At the ML-r2SCAN with HSE06 band edges level, an interstitial Cu atom in orthorhombic AlF₃ in Cmcm (optimal growth conditions for forming the defect) (remark: further charges may be stable) shows a formation energy (charge +2, Fermi level at VBM) of -5.35 eV.

At the ML-r2SCAN with HSE06 band edges level, a La vacancy in cubic La₄C₃ in I-43d (optimal growth conditions for forming the defect) (remark: further charges may be stable) shows a formation energy (charge +2, Fermi level at VBM) of 2.23 eV.

According to ML-r2SCAN with HSE06 band edges, N-site C in triclinic Sr₂PN₃ in P1 (optimal growth conditions for forming the defect) (remark: further charges may be stable) has a formation energy (charge +2, Fermi level at VBM) of 1.13 eV.

According to ML-r2SCAN with HSE06 band edges, Sb-site C in monoclinic Sr₂GaSbO₆ in C2/m (optimal growth conditions for forming the defect) (remark: further charges may be stable) has a formation energy (charge +2, Fermi level at VBM) of 2.12 eV.

According to ML-r2SCAN+rVV10 with HSE06 band edges, a Mn interstitial in monoclinic Na₂CuMnO₄ in P2/m (optimal growth conditions for forming the defect) (remark: further charges may be stable) has a formation energy (charge +2, Fermi level at VBM) of 0.52 eV.

According to ML-r2SCAN+rVV10 with HSE06 band edges, Cd-site Mn in orthorhombic RbCdCl₃ in Pnma (optimal growth conditions for forming the defect) (remark: further charges may be stable) has a formation energy (charge +2, Fermi level at VBM) of -1.91 eV.

At the ML-r2SCAN with HSE06 band edges level, a Zn vacancy in orthorhombic Dy₂ZnS₄ in Pnma (optimal growth conditions for forming the defect) (remark: further charges may be stable) shows a formation energy (charge +2, Fermi level at VBM) of 0.63 eV.

At the ML-r2SCAN+rVV10 with HSE06 band edges level, a Cd vacancy in orthorhombic ordered Zn₀.₅Cd₀.₅S in Pna2₁ (optimal growth conditions for forming the defect) (remark: further charges may be stable) shows a formation energy (charge +2, Fermi level at VBM) of 1.27 eV.

According to ML-r2SCAN with HSE06 band edges, V on Sr's site in Sr2Sn in Pnma (in the growth that favours it most) (remark: further charges may be stable) has a formation energy (charge +2, Fermi level at VBM) of 1.83 eV.

At the ML-r2SCAN with HSE06 band edges level, Ga-site vanadium in orthorhombic Y₃GaS₆ in Cmc2₁ (optimal growth conditions for forming the defect) (remark: further charges may be stable) shows a formation energy (charge +2, Fermi level at VBM) of -0.97 eV.

At the ML-r2SCAN with HSE06 band edges level, N on S's site in Y2MgS4 in Pnma (in the growth that favours it most) (remark: further charges may be stable) shows a formation energy (charge +2, Fermi level at VBM) of 1.67 eV.

According to ML-r2SCAN+rVV10 with HSE06 band edges, an As vacancy in tetragonal Ba₄As₂O in I4mm (optimal growth conditions for forming the defect) (remark: further charges may be stable) has a formation energy (charge +2, Fermi level at VBM) of -1.34 eV.

At the ML-r2SCAN with HSE06 band edges level, a Mn interstitial in triclinic MnAlO₃ in P-1 (optimal growth conditions for forming the defect) (remark: further charges may be stable) shows a formation energy (charge +2, Fermi level at VBM) of -0.27 eV.

At the ML-r2SCAN+rVV10 with HSE06 band edges level, Ti on Zr's site in ZrS2 in P-3m1 (in the growth that favours it most) (remark: further charges may be stable) shows a formation energy (charge +2, Fermi level at VBM) of 1.04 eV.

According to ML-r2SCAN with HSE06 band edges, a Ti antisite on the Hf site in tetragonal ordered Hf₀.₅Ti₀.₅O₂ in I4₁/a (optimal growth conditions for forming the defect) (remark: further charges may be stable) has a formation energy (charge +2, Fermi level at VBM) of -0.46 eV.

At the ML-r2SCAN+rVV10 with HSE06 band edges level, a S antisite on the Te site in orthorhombic ordered CdTe₀.₂₅S₀.₇₅ in Pmn2₁ (optimal growth conditions for forming the defect) (remark: further charges may be stable) shows a formation energy (charge +2, Fermi level at VBM) of 0.86 eV.

According to ML-r2SCAN with HSE06 band edges, Ga-site Cr in tetragonal ordered Ga₀.₅Al₀.₅P in P-4m2 (optimal growth conditions for forming the defect) (remark: further charges may be stable) has a formation energy (charge +2, Fermi level at VBM) of 1.25 eV.

At the ML-r2SCAN with HSE06 band edges level, a Bi interstitial in tetragonal CuBiSe₂ in I-42d (optimal growth conditions for forming the defect) (remark: further charges may be stable) shows a formation energy (charge +2, Fermi level at VBM) of 1.38 eV.

At the ML-r2SCAN with HSE06 band edges level, a Lu vacancy in triclinic LuP₂O₂N₃ in P-1 (optimal growth conditions for forming the defect) (remark: further charges may be stable) shows a formation energy (charge +2, Fermi level at VBM) of 5.73 eV.

According to ML-r2SCAN with HSE06 band edges, an O interstitial in schafarzikite-type ZnSb₂O₄ (optimal growth conditions for forming the defect) (remark: further charges may be stable) has a formation energy (charge +2, Fermi level at VBM) of 0.56 eV.

According to ML-r2SCAN with HSE06 band edges, Sb-site Dy in cubic Ba₂YSbO₆ in Fm-3m (optimal growth conditions for forming the defect) (remark: further charges may be stable) has a formation energy (charge +2, Fermi level at VBM) of 2.29 eV.

At the ML-r2SCAN with HSE06 band edges level, O-site N in rhombohedral MgO in R3m (optimal growth conditions for forming the defect) (remark: further charges may be stable) shows a formation energy (charge +2, Fermi level at VBM) of 0.27 eV.

According to ML-r2SCAN with HSE06 band edges, Hg vacancy in HgZn5O6 in P31m (in the growth that favours it most) (remark: further charges may be stable) has a formation energy (charge +2, Fermi level at VBM) of 3.11 eV.

At the ML-r2SCAN with HSE06 band edges level, an O vacancy in rhombohedral RbTlO₂ in R-3m (optimal growth conditions for forming the defect) (remark: further charges may be stable) shows a formation energy (charge +2, Fermi level at VBM) of -2.21 eV.

According to ML-r2SCAN with HSE06 band edges, a Zn vacancy in monoclinic Zn₃BeSe₄ in Cm (optimal growth conditions for forming the defect) (remark: further charges may be stable) has a formation energy (charge +2, Fermi level at VBM) of 1.85 eV.

At the ML-r2SCAN with HSE06 band edges level, a Si interstitial in tetragonal C₃SiO₈ in I-42m (optimal growth conditions for forming the defect) (remark: further charges may be stable) shows a formation energy (charge +2, Fermi level at VBM) of 0.32 eV.

At the ML-r2SCAN with HSE06 band edges level, Cd-site Ni in tetragonal CdSiAs₂ in I-42d (optimal growth conditions for forming the defect) (remark: further charges may be stable) shows a formation energy (charge +2, Fermi level at VBM) of 1.93 eV.

According to ML-r2SCAN+rVV10 with HSE06 band edges, In-site Fe in tetragonal ordered In₀.₅Ga₀.₅As in P-4m2 (optimal growth conditions for forming the defect) (remark: further charges may be stable) has a formation energy (charge +2, Fermi level at VBM) of 1.90 eV.

At the ML-r2SCAN with HSE06 band edges level, a Sc antisite on the La site in orthorhombic LaScSe₃ in Pnma (optimal growth conditions for forming the defect) (remark: further charges may be stable) shows a formation energy (charge +2, Fermi level at VBM) of 1.69 eV.

According to ML-r2SCAN with HSE06 band edges, a C vacancy in triclinic C₁₇H₁₅N₃S₂ in P-1 (optimal growth conditions for forming the defect) (remark: further charges may be stable) has a formation energy (charge +2, Fermi level at VBM) of 1.50 eV.

At the ML-r2SCAN+rVV10 with HSE06 band edges level, O-site N in monoclinic Ba₂ZnTe₃S₃O₁₈ in Cc (optimal growth conditions for forming the defect) (remark: further charges may be stable) shows a formation energy (charge +2, Fermi level at VBM) of 1.44 eV.

At the ML-r2SCAN+rVV10 with HSE06 band edges level, Cr on Mg's site in SrMg2Sb2 in P-3m1 (in the growth that favours it most) (remark: further charges may be stable) shows a formation energy (charge +2, Fermi level at VBM) of 0.86 eV.